Machine-learning estimates, not calculations

With ML-predicted HSE06, we obtain for Ba on the Al site paired with a V_Al vacancy in α-Al2O3 (R-3c) a binding energy (positive if they attract) (Fermi level at the valence band's top) of 1.7 eV.

Calculations on the nearest-neighbour configuration of a vacancy on the Mo sublattice and Be at a site normally held by Mo in bulk 2H-MoS2 with estimated HSE06 yield a binding energy (positive if they attract) (Be_Mo(-1) + v_Mo(-1) → Be_Mo–v_Mo(-2)) of 1.32 eV.

Calculations on a complex of one S atom in place of a host O atom and the K-on-Zn substitution at nearest-neighbour separation in wurtzite ZnO (P63mc) with ML-predicted HSE06 yield a binding energy (positive if they attract) (K_Zn(+1) + S_O(0) → K_Zn–S_O(+1)) of 1.44 eV.

Calculations on the C_O-Hf_Al complex in rhombohedral LaAlO3 with ML-HSE06 (remark: shallow levels aren't counted) yield a ε(+1/0) referenced to the valence band edge of 2.75 eV.

With ML-predicted HSE06, we obtain for Zn on In's site next to interstitial vanadium (V, which isn't a vacancy) in zinc-blende InP (F-43m) a binding energy Eb (> 0 is attractive) for (Zn_{In}–vanadiumᵢ)⁰ from Zn_{In}¹⁻ + vanadiumᵢ¹⁺ of 0.65 eV.

Calculations on a Na interstitial beside interstitial H in Si-I with estimated HSE06 yield a binding energy, neutral complex from neutral partners of 1.5 eV.

Calculations on the Cr interstitial directly beside the Sn-on-Si substitution in orthorhombic Si2N2O with ML-HSE06 yield a binding energy of the complex formed via Sn_Si(0) + Cr_i(+1) → Sn_Si–Cr_i(+1) of 0.33 eV.

With ML-predicted HSE06, we obtain for a vacancy left by a missing O atom adjacent to Se at a site normally held by O in ferroelectric orthorhombic HfO2 a E_B (neutral) of 0.6 eV.

With ML-HSE06, we obtain for the F_As-Ga_As pair in ZB GaAs a binding energy (attraction positive) for F_As(+2) + Ga_As(-2) → F_As–Ga_As(0) of 1.41 eV.

With ML-HSE06, we obtain for the nearest-neighbour pair of one As atom in place of a host C atom and the Ge_Si substitutional defect in 3C-SiC (F-43m) a binding energy of the +1 complex of -0.1 eV.

Calculations on one O atom in an interstitial position immediately neighbouring P at a site normally held by C in diamond (C) with ML-HSE06 yield a binding energy (positive if they attract) (between neutral defects) of 0.85 eV.

With surrogate HSE06, we obtain for the nearest-neighbour pair of the C-on-O substitution and Na at a site normally held by Si in quartz (SiO2) (P3221) an energy released by the reaction C_O(0) + Na_Si(-2) → C_O–Na_Si(-2) of 2.44 eV.

Calculations on Ti on the Si site beside a P atom occupying a N site in β-Si3N4 with estimated HSE06 yield a pair binding energy at total charge 0 of 0.15 eV.

Calculations on the 1NN complex of one C atom in an interstitial position with Hf at a site normally held by Sn in cassiterite (SnO2) with estimated HSE06 (remark: shallow levels aren't counted) yield a transition level below conduction band (+4/+2) of 1.05 eV.

With ML-estimated HSE06, we obtain for a nearest-neighbor pair of Zn substituting for Ga and C on the Ga site in β-Ga2O3 (C2/m) a binding energy (positive if they attract) (between neutral defects) of 3.95 eV.

With estimated HSE06, we obtain for vacancy-mediated P diffusion in MgO (Fm-3m) (rock-salt, on O's site, paired with a vacancy of O, charge +3) a hopping barrier for long-range diffusion of 2.5 eV.

Calculations on a nearest-neighbor pair of interstitial Fe and a Mn_Ti substitution in tetragonal SrTiO3 (I4/mcm) with ML-estimated HSE06 (remark: shallow levels aren't counted) yield a charge transition level (+4/+3) below the conduction band minimum of 2.84 eV.

Calculations on a Nb_Al substitution next to an O atom occupying a N site in wurtzite AlN with ML-estimated HSE06 yield a binding energy at E_F = the conduction band's bottom of 1.55 eV.

With ML-DFT-HSE06, we obtain for a defect pair of an interstitial Cr atom and an interstitial vanadium atom in C-type Sc2O3 a pairing energy (Fermi energy at the conduction band edge, positive if bound) of 0.77 eV.

With ML-estimated HSE06, we obtain for Se on the O site next to an O interstitial in hexagonal La2O3 (remark: shallow levels aren't counted) a +4/+2 charge-state transition energy above the VBM of 1.23 eV.

With ML-predicted HSE06, we obtain for the nearest-neighbour pair of an interstitial F atom and one N atom in an interstitial position in c-BAs (remark: shallow levels aren't counted) a transition level above valence band (+1/0) of 0.12 eV.

With estimated HSE06, we obtain for S replacing an O atom next to Se in place of one O atom in bixbyite In2O3 a binding energy of the +2 complex of 0.68 eV.

Calculations on one Y atom in place of a host Zr atom adjacent to Co at an interstitial site in monoclinic ZrO2 with ML-predicted HSE06 yield a binding energy of the neutral pair of 3.89 eV.

With ML-predicted r2SCAN, we obtain for P_O with a neighbouring V_O carrying total charge +3 in Y2O3 (Ia-3) (bixbyite) a migration barrier of 1.75 eV.

With ML-predicted r2SCAN, we obtain for Br migration by the vacancy mechanism in TiN (Fm-3m) (rock-salt, on Ti's site, paired with a vacancy of Ti) a migration energy of 3.89 eV.

Calculations on the Cl-on-O substitution next to Cu substituting for Sn in alpha-SnO with ML-predicted HSE06 (remark: shallow levels aren't counted) yield an energy of the +1/0 transition below the conduction band bottom of 0.58 eV.

With estimated HSE06, we obtain for a nearest-neighbor pair of Si replacing a Ga atom and P replacing a Ga atom in wurtzite GaN (remark: shallow levels aren't counted) a thermodynamic charge transition level (+3/+1) from the valence band of 2.38 eV.

Calculations on tellurium substituting for oxygen beside silicon at a cerium site in ceria (CeO2) (Fm-3m) with estimated HSE06 (remark: shallow levels aren't counted) yield a transition level below conduction band (+6/+4) of 2.69 eV.

With ML-predicted HSE06, we obtain for a single Fe atom replacing Ga paired with Si occupying one Ga site at nearest-neighbour distance in zinc-blende GaP (F-43m) a binding energy (positive if they attract) (Fermi level at the valence band's top) of 0.06 eV.

Calculations on diffusing Nb interstitials with charge 0 in zinc-blende AlAs with ML-predicted r2SCAN yield a migration energy of 1.76 eV.

With ML-estimated HSE06, we obtain for the Br_O-Mn_In complex in crystalline InGaZnO4, with Ga and Zn ordered in rows (remark: shallow levels aren't counted) a +2/+1 charge-state transition energy above the VBM of 0.48 eV.

Calculations on Sb replacing a Si atom beside F substituting for Ge in SiGe, ordered as zinc blende (the real alloy is random) with surrogate HSE06 yield a binding energy (attraction positive) for F_Ge(-1) + Sb_Si(+1) → F_Ge–Sb_Si(0) of 1.65 eV.